Estimates from a network trained on simulations for known or invented materials (not calculations):

With ML-r2SCAN+rVV10, we obtain for Sr3TeP12S23 (space group P1) an effective mass of a hole (m*h) of 6 mₑ.